Learned estimates of DFT results for possibly hypothetical materials (not first-principles results):

crystal & symmetry & system & theory & E$_{surf}$ [J/m2] \\
\hline
(001) Fe$_7$Ti$_6$Zr surface & P2$_1$2$_1$2 & - & ML-r2SCAN & 2.2 \\
(101) Ba$_4$GeSb surface & Pnma & - & ML-r2SCAN+rVV10 & 0.5 \\
(110) In$_4$Zr$_{11}$ surface & P4$_2$/mnm & - & ML-r2SCAN & 1.7 \\
(11$\bar{2}$0) LaRh$_5$ surface & P6/mmm & - & ML-r2SCAN & 1.8 \\
AlSi3C3N & Pmm2 & (010) surface & ML-r2SCAN & 2.7 \\
(301) HfO$_4$Ra$_2$ surface & I4/mmm & - & ML-r2SCAN & 1.0 \\
(010) Al$_5$Ge$_2$ surface & C2/c & - & ML-r2SCAN & 0.7 \\
(10$\bar{3}$) Ag$_{16}$AuB$_{15}$O$_{32}$ surface & P1 & - & ML-r2SCAN & 0.4 \\
(111) GaSnV$_2$ surface & I4/mmm & - & ML-r2SCAN & 1.2 \\
Sr4As2S & I-42d & (001) surface & ML-r2SCAN & 0.7 \\
RbInTe2 & I4/mcm & (110) surface & ML-r2SCAN & 0.2 \\
(110) SeTiW surface & Imma & - & ML-PBEsol & 1.0 \\
(211) AlN$_4$Ta$_3$ surface & Pm$\bar{3}$m & - & ML-r2SCAN & 0.8 \\
(01$\bar{1}$2) Re$_5$Sc$_3$Ta surface & R$\bar{3}$m & - & ML-r2SCAN & 2.8 \\
(101) NbPRh surface & Pnma & - & ML-r2SCAN & 2.0 \\
(110) Cr$_4$LiO$_8$ surface & I4/m & - & ML-r2SCAN & 1.0 \\